Estimates, from a fitted model

# ML-estimated elastic constant C11 [GPa]; ML-estimated volume per atom [Å³]
ErAsO4 is 258, 12.8
NiCd2GeB2O8 is 222, 10.4
MoSe3 is 67, 22
Ti1.09Ni0.91 is 216, 13.9
W0.71O0.29 is 481, 13.0
Hf0.69Y0.31O1.909 is 325, 12.2
I4/mmm YGe2Os2 is 241, 17.6
F13Ga2 is 30.4, 13.6
Re9BAs22 is 288, 16.9
Fe0.15Ni0.85 is 248, 11.1
In0.2Al0.8 is 96, 18.7
Mn0.4Si0.6 is 320, 12.1
Cd2Ta2Ba3TeO12 is 177, 15.0
P-3m1 SrH2O2 is 87, 12.0
Mn23Pb6 is 109, 16.2
Fd-3m I0.74Mn2.26 is 73, 19.3
TbV2Si2Ru2Pt2 is 283, 15.3
CuTlF3 is 72, 14.6
Fm-3m CeTlF4 is 92, 17.8
MgAs is 95, 22
Fm-3m Eu0.35Ba0.65O is 139, 19.4
Na2SBr6 is 21.5, 29
Ti0.83Cr2.17 is 322, 13.4
RbTl3I4 is 25.6, 41